ML-r2SCAN with HSE06's shift gives In–Ge–W–O glass (18.7 at.% In, 8.2 at.% Ge, 7.2 at.% W and 65.9 at.% O) (remark: a learned potential made the glass; this method failed a lab check) an optical constant n at 633 nm of 1.98.

ML-r2SCAN with HSE06's shift gives amorphous H40N36Si24 at 2.031 g/cm³ (remark: a learned potential made the glass; this method failed a lab check) an optical constant n at 633 nm of 1.79.

ML-r2SCAN with HSE06's shift predicts that amorphous Zr90Te5Ti5 oxide (remark: a learned potential made the glass; this method failed a lab check) has an optical constant n at 633 nm of 2.21.

ML-r2SCAN with HSE06's shift predicts that Si–Y–O–N glass (31.1 at.% Si, 6.8 at.% Y, 40.9 at.% O and 21.1 at.% N) (remark: a learned potential made the glass; this method failed a lab check) has an optical constant n at 633 nm of 1.77.

ML-r2SCAN with HSE06's shift gives Sn–Al–O glass (30.5 at.% Sn, 3.4 at.% Al and 66.1 at.% O) (remark: a learned potential made the glass; this method failed a lab check) an optical constant n at 633 nm of 2.05.

ML-r2SCAN with HSE06's shift gives Si–Al–Mg–B–O glass (25.2 at.% Si, 5 at.% Al, 2.8 at.% Mg, 2.5 at.% B and 64.5 at.% O) (remark: a learned potential made the glass; this method failed a lab check) an optical constant n at 633 nm of 1.49.

ML-r2SCAN with HSE06's shift gives Si–Ta–O glass (22.2 at.% Si, 9.5 at.% Ta and 68.3 at.% O) (remark: a learned potential made the glass; this method failed a lab check) an optical constant n at 633 nm of 1.64.

ML-r2SCAN with HSE06's shift predicts that amorphous Si70Ca19Cu11 oxide (remark: a learned potential made the glass; this method failed a lab check) has an optical constant n at 633 nm of 1.58.

ML-r2SCAN with HSE06's shift predicts that amorphous B51Mg26Nb18Na5 oxide (remark: a learned potential made the glass; this method failed a lab check) has an optical constant n at 633 nm of 1.72.

ML-r2SCAN with HSE06's shift predicts that Zn–Sn–W–O glass (31.9 at.% Zn, 8.6 at.% Sn, 2.6 at.% W and 56.9 at.% O) (remark: a learned potential made the glass; this method failed a lab check) has an optical constant n at 633 nm of 2.07.

ML-r2SCAN with HSE06's shift predicts that Ta–Hf–B–O glass (15.2 at.% Ta, 14 at.% Hf, 1.9 at.% B and 68.9 at.% O) (remark: a learned potential made the glass; this method failed a lab check) has an optical constant n at 633 nm of 2.07.

ML-r2SCAN with HSE06's shift predicts that Ti–Nb–Pb–O glass (20.9 at.% Ti, 7.2 at.% Nb, 6.2 at.% Pb and 65.8 at.% O) (remark: a learned potential made the glass; this method failed a lab check) has an optical constant n at 633 nm of 2.36.

ML-r2SCAN with HSE06's shift predicts that amorphous Zn81Sn19 oxide (remark: a learned potential made the glass; this method failed a lab check) has an optical constant n at 633 nm of 2.09.

ML-r2SCAN with HSE06's shift predicts that amorphous Fe54C39Ge7 oxide (remark: a learned potential made the glass; this method failed a lab check) has an optical constant n at 633 nm of 1.85.

ML-r2SCAN with HSE06's shift gives Hf–Nb–O glass (20.1 at.% Hf, 11.3 at.% Nb and 68.6 at.% O) (remark: a learned potential made the glass; this method failed a lab check) an optical constant n at 633 nm of 2.14.

ML-r2SCAN with HSE06's shift gives SiN:H glass (27 at.% Si, 38 at.% N and 35 at.% H, density 2.284 g/cm³) (remark: a learned potential made the glass; this method failed a lab check) an optical constant n at 633 nm of 1.88.

ML-r2SCAN with HSE06's shift gives Al–Si–O–N glass (23.5 at.% Al, 15 at.% Si, 53.4 at.% O and 8 at.% N) (remark: a learned potential made the glass; this method failed a lab check) an optical constant n at 633 nm of 1.67.

ML-r2SCAN with HSE06's shift predicts that amorphous Si59Ta20Y21 oxide (remark: a learned potential made the glass; this method failed a lab check) has an optical constant n at 633 nm of 1.71.

ML-r2SCAN with HSE06's shift gives B–Hf–O glass (21.4 at.% B, 15.5 at.% Hf and 63.1 at.% O) (remark: a learned potential made the glass; this method failed a lab check) an optical constant n at 633 nm of 1.79.

ML-r2SCAN with HSE06's shift gives Zn–In–Si–Ga–O glass (28.5 at.% Zn, 12.7 at.% In, 2.3 at.% Si, 1.8 at.% Ga and 54.8 at.% O) (remark: a learned potential made the glass; this method failed a lab check) an optical constant n at 633 nm of 2.06.

ML-r2SCAN with HSE06's shift gives Mg–Al–Lu–O glass (23.7 at.% Mg, 14.3 at.% Al, 6.7 at.% Lu and 55.3 at.% O) (remark: a learned potential made the glass; this method failed a lab check) an optical constant n at 633 nm of 1.74.

ML-r2SCAN with HSE06's shift gives Hf–Te–O glass (27 at.% Hf, 6.3 at.% Te and 66.7 at.% O) (remark: a learned potential made the glass; this method failed a lab check) an optical constant n at 633 nm of 2.10.

ML-r2SCAN with HSE06's shift predicts that Zr–Sc–O glass (30.2 at.% Zr, 3.7 at.% Sc and 66 at.% O) (remark: a learned potential made the glass; this method failed a lab check) has an optical constant n at 633 nm of 2.20.

ML-r2SCAN with HSE06's shift predicts that In–Ga–Hf–Sn–O glass (14.6 at.% In, 9.7 at.% Ga, 9.3 at.% Hf, 3.7 at.% Sn and 62.6 at.% O) (remark: a learned potential made the glass; this method failed a lab check) has an optical constant n at 633 nm of 2.03.